Approximate values from a learned model for real and hypothetical materials (not first-principles results).

- In0.4375Ga0.5625As0.875P0.125/AlAs0.1875Sb0.8125 on InP(001): ML-HSE06 with spin–orbit coupling (remark: this method failed a lab check) conduction-band edge of AlAs<sub>0.1875</sub>Sb<sub>0.8125</sub> above that of In<sub>0.4375</sub>Ga<sub>0.5625</sub>As<sub>0.875</sub>P<sub>0.125</sub> 0.8 eV
- Cd<sub>0.5625</sub>Zn<sub>0.4375</sub>Se–Hg<sub>0.375</sub>Zn<sub>0.625</sub>S<sub>0.3125</sub>Te<sub>0.6875</sub> heterointerface on InP(001): ML-HSE06 with spin–orbit coupling (remark: this method failed a lab check) conduction-band edge of Hg<sub>0.375</sub>Zn<sub>0.625</sub>S<sub>0.3125</sub>Te<sub>0.6875</sub> above that of Zn<sub>0.4375</sub>Cd<sub>0.5625</sub>Se 0.0 eV
- Ge<sub>0.46875</sub>Si<sub>0.53125</sub>–Ga<sub>0.3125</sub>Al<sub>0.6875</sub>As heterointerface on Si<sub>0.75</sub>Ge<sub>0.25</sub>(110): ML-HSE06 with spin–orbit coupling (remark: this method failed a lab check) conduction-band edge of Al<sub>0.6875</sub>Ga<sub>0.3125</sub>As above that of Si<sub>0.53125</sub>Ge<sub>0.46875</sub> 0.0 eV
- GaP–Al<sub>0.875</sub>Ga<sub>0.125</sub>As<sub>0.875</sub>Sb<sub>0.125</sub> heterointerface on GaAs(001): ML-HSE06 with spin–orbit coupling (remark: this method failed a lab check) conduction-band edge of Al<sub>0.875</sub>Ga<sub>0.125</sub>As<sub>0.875</sub>Sb<sub>0.125</sub> above that of GaP 0.1 eV
- Al0.5625Ga0.4375As0.3125Sb0.6875/In0.125Al0.0625Ga0.8125As0.5Sb0.5 on In0.6875Al0.3125Sb(110): ML-HSE06 with spin–orbit coupling (remark: this method failed a lab check) conduction-band edge of In<sub>0.125</sub>Al<sub>0.0625</sub>Ga<sub>0.8125</sub>As<sub>0.5</sub>Sb<sub>0.5</sub> above that of Al<sub>0.5625</sub>Ga<sub>0.4375</sub>As<sub>0.3125</sub>Sb<sub>0.6875</sub> -0.6 eV
- Ga<sub>0.3125</sub>In<sub>0.6875</sub>P–Mg<sub>0.25</sub>Zn<sub>0.75</sub>Se heterointerface on GaAs(001): ML-HSE06 with spin–orbit coupling (remark: this method failed a lab check) conduction-band edge of Zn<sub>0.75</sub>Mg<sub>0.25</sub>Se above that of In<sub>0.6875</sub>Ga<sub>0.3125</sub>P 0.2 eV
- In0.125Ga0.875N/In0.25Ga0.75N on AlN(0001): ML-HSE06 with spin–orbit coupling (remark: this method failed a lab check) conduction-band edge of In<sub>0.25</sub>Ga<sub>0.75</sub>N above that of In<sub>0.125</sub>Ga<sub>0.875</sub>N -0.3 eV
- Si0.90625Ge0.03125Sn0.0625/Ge on Si0.25Ge0.75(001): ML-HSE06 with spin–orbit coupling (remark: this method failed a lab check) conduction-band edge of Ge above that of Si<sub>0.90625</sub>Ge<sub>0.03125</sub>Sn<sub>0.0625</sub> 0.6 eV
- InAs–GaP heterointerface on GaAs(110): ML-HSE06 with spin–orbit coupling (remark: this method failed a lab check) conduction-band edge of GaP above that of InAs 0.7 eV
- Si<sub>0.875</sub>Ge<sub>0.03125</sub>Sn<sub>0.09375</sub>–Ge heterointerface on Ge(001): ML-HSE06 with spin–orbit coupling (remark: this method failed a lab check) conduction-band edge of Ge above that of Si<sub>0.875</sub>Ge<sub>0.03125</sub>Sn<sub>0.09375</sub> 0.5 eV
- GaAs–Cd<sub>0.4375</sub>Mg<sub>0.5625</sub>S<sub>0.8125</sub>Se<sub>0.1875</sub> heterointerface on Ge(110): ML-HSE06 with spin–orbit coupling (remark: this method failed a lab check) conduction-band edge of Cd<sub>0.4375</sub>Mg<sub>0.5625</sub>S<sub>0.8125</sub>Se<sub>0.1875</sub> above that of GaAs -0.1 eV
- Ga<sub>0.5625</sub>Al<sub>0.4375</sub>Sb–In<sub>0.75</sub>Ga<sub>0.25</sub>As<sub>0.9375</sub>Sb<sub>0.0625</sub> heterointerface on InP(001): ML-HSE06 with spin–orbit coupling (remark: this method failed a lab check) conduction-band edge of In<sub>0.75</sub>Ga<sub>0.25</sub>As<sub>0.9375</sub>Sb<sub>0.0625</sub> above that of Al<sub>0.4375</sub>Ga<sub>0.5625</sub>Sb -1.0 eV
- GaSb–GaSb<sub>0.9375</sub>As<sub>0.0625</sub> heterointerface on GaSb(001): ML-HSE06 with spin–orbit coupling (remark: this method failed a lab check) conduction-band edge of GaAs<sub>0.0625</sub>Sb<sub>0.9375</sub> above that of GaSb -0.1 eV
- Mg<sub>0.625</sub>Cd<sub>0.375</sub>Te–CdTe heterointerface on Hg<sub>0.625</sub>Mg<sub>0.375</sub>Te(001): ML-HSE06 with spin–orbit coupling (remark: this method failed a lab check) conduction-band edge of CdTe above that of Cd<sub>0.375</sub>Mg<sub>0.625</sub>Te -0.6 eV
- Al<sub>0.5</sub>In<sub>0.5</sub>As–Al<sub>0.25</sub>In<sub>0.75</sub>As heterointerface on InP(001): ML-HSE06 with spin–orbit coupling (remark: this method failed a lab check) conduction-band edge of In<sub>0.75</sub>Al<sub>0.25</sub>As above that of In<sub>0.5</sub>Al<sub>0.5</sub>As -0.3 eV
- AlSb<sub>0.0625</sub>P<sub>0.9375</sub>–AlSb<sub>0.1875</sub>As<sub>0.8125</sub> heterointerface on AlP<sub>0.875</sub>Sb<sub>0.125</sub>(110): ML-HSE06 with spin–orbit coupling (remark: this method failed a lab check) conduction-band edge of AlAs<sub>0.8125</sub>Sb<sub>0.1875</sub> above that of AlP<sub>0.9375</sub>Sb<sub>0.0625</sub> 0.0 eV
- In<sub>0.3125</sub>Al<sub>0.5</sub>Ga<sub>0.1875</sub>N–Ga<sub>0.125</sub>Al<sub>0.875</sub>N heterointerface on GaN(10−10): ML-HSE06 with spin–orbit coupling (remark: this method failed a lab check) conduction-band edge of Al<sub>0.875</sub>Ga<sub>0.125</sub>N above that of In<sub>0.3125</sub>Al<sub>0.5</sub>Ga<sub>0.1875</sub>N 1.3 eV
- Zn<sub>0.625</sub>Mg<sub>0.375</sub>Se<sub>0.75</sub>Te<sub>0.25</sub>–In<sub>0.625</sub>Al<sub>0.1875</sub>Ga<sub>0.1875</sub>As heterointerface on GaAs(001): ML-HSE06 with spin–orbit coupling (remark: this method failed a lab check) conduction-band edge of In<sub>0.625</sub>Al<sub>0.1875</sub>Ga<sub>0.1875</sub>As above that of Zn<sub>0.625</sub>Mg<sub>0.375</sub>Se<sub>0.75</sub>Te<sub>0.25</sub> -0.5 eV
- Hg<sub>0.3125</sub>Mg<sub>0.6875</sub>S<sub>0.75</sub>Se<sub>0.1875</sub>Te<sub>0.0625</sub>–In<sub>0.5</sub>Al<sub>0.4375</sub>Ga<sub>0.0625</sub>As heterointerface on InAs<sub>0.25</sub>P<sub>0.75</sub>(001): ML-HSE06 with spin–orbit coupling (remark: this method failed a lab check) conduction-band edge of In<sub>0.5</sub>Al<sub>0.4375</sub>Ga<sub>0.0625</sub>As above that of Hg<sub>0.3125</sub>Mg<sub>0.6875</sub>S<sub>0.75</sub>Se<sub>0.1875</sub>Te<sub>0.0625</sub> 0.2 eV
- MgS0.5625Se0.4375/Al0.5625Ga0.4375As on InP(001): ML-HSE06 with spin–orbit coupling (remark: this method failed a lab check) conduction-band edge of Al<sub>0.5625</sub>Ga<sub>0.4375</sub>As above that of MgS<sub>0.5625</sub>Se<sub>0.4375</sub> -0.2 eV
- AlP0.9375Sb0.0625/Al0.5625Ga0.4375P on Al0.125Ga0.875P(001): ML-HSE06 with spin–orbit coupling (remark: this method failed a lab check) conduction-band edge of Al<sub>0.5625</sub>Ga<sub>0.4375</sub>P above that of AlP<sub>0.9375</sub>Sb<sub>0.0625</sub> 0.3 eV
- In<sub>0.8125</sub>Al<sub>0.1875</sub>P<sub>0.8125</sub>Sb<sub>0.1875</sub>–Ga<sub>0.0625</sub>In<sub>0.9375</sub>P heterointerface on InP(001): ML-HSE06 with spin–orbit coupling (remark: this method failed a lab check) conduction-band edge of In<sub>0.9375</sub>Ga<sub>0.0625</sub>P above that of In<sub>0.8125</sub>Al<sub>0.1875</sub>P<sub>0.8125</sub>Sb<sub>0.1875</sub> -0.2 eV
- ZnSe–Ga<sub>0.5625</sub>In<sub>0.4375</sub>P heterointerface on Ge(110): ML-HSE06 with spin–orbit coupling (remark: this method failed a lab check) conduction-band edge of In<sub>0.4375</sub>Ga<sub>0.5625</sub>P above that of ZnSe 0.1 eV
- Ga<sub>0.75</sub>In<sub>0.25</sub>As–AlAs heterointerface on InP(110): ML-HSE06 with spin–orbit coupling (remark: this method failed a lab check) conduction-band edge of AlAs above that of In<sub>0.25</sub>Ga<sub>0.75</sub>As 0.8 eV